According to ML-r2SCAN+rVV10, FrHg5Cl11 in bilayer form (remark: this method failed a lab check) has a work of separation of 0.378 J/m².
According to ML-DFT (r2SCAN), non-crystalline SiO2–Nb2O5–TiO2–ZrO2 (47.5 mol% SiO2, 13 mol% Nb2O5, 21.5 mol% TiO2, 18.1 mol% ZrO2) (remark: a learned potential made the glass) has a low-frequency dielectric constant of 11.3.
At the ML-r2SCAN+rVV10 level, ML α-In2Se3 (octahedral In down)/PtTe shows an unrelaxed W_sep of 0.36 J/m².
At the ML-r2SCAN+rVV10 level, the NbPd3 (001)/Sc5Ge3 (10-10) interface (remark: this method failed a lab check) shows a work of separation of 3.81 J/m².
At the ML-DFT (r2SCAN) level, BiFe2SnTi2 in I-42d (remark: without LO-TO splitting) shows a highest optical phonon frequency at Γ of 270 cm^-1.
At the ML-r2SCAN+rVV10 level, P21/m HfS3(001) on Ia-3d Y3Al5O12(110) (remark: this method failed a lab check) shows a work of separation of 0.51 J/m².
At the ML-hybrid DFT (HSE06) level, a Co_Mg center in As2MgSi in I-42d (remark: further charges may be stable) shows a (+1/0) defect level above the top of the valence band of 0.01 eV.
According to ML-DFT (r2SCAN), a-Ti75Ta19Si6 (remark: a learned potential made the glass) has a gravimetric density of 6.94 g/cm^3.
At the ML-r2SCAN+rVV10 with HSE06 band edges level, P63/mmc Ti3Al(0001) on F-43m ZnTe(110) (remark: this method failed a lab check) shows a φ_Bn of 0.64 eV.
At the ML-DFT (r2SCAN) level, amorphous Si40Mg40Ti20 oxide (remark: a learned potential made the glass) shows a formation energy of -2.98 eV atom⁻¹.
According to ML-r2SCAN+rVV10 with HSE06 band edges, a Se_Ga center in Ga7SbSe20 in Cm (growth conditions most conducive to defect formation) (remark: further charges may be stable) has a defect formation energy E^f for a mid-gap Fermi level of 0.83 eV.
According to ML-r2SCAN+rVV10 with HSE06 band edges, Pnma Sb2S3(100) on I-42d ZnSnSb2(110) has a valence band discontinuity ΔE_v (positive if higher in Sb2S3) of -1.45 eV.
According to ML-r2SCAN+rVV10 with HSE06 band edges, a PtGe (011) contact on Zn2SnO4 (010) [spinel (110)] (remark: this method failed a lab check) has a φ_Bn of 0.37 eV.
At the ML-DFT (r2SCAN) level, HfN4Si2 in Pnma shows an estimated energy band gap of 2.13 eV.
At the ML-r2SCAN with HSE06 band edges level, Zr on K's site in K6ZrWSe8 in F-43m (remark: further charges may be stable) shows a (+1/0) defect level above the top of the valence band of 1.61 eV.
According to ML-DFT (r2SCAN), GaGeSm2 (1 1 1) in Pmma has a work function of 3.49 eV.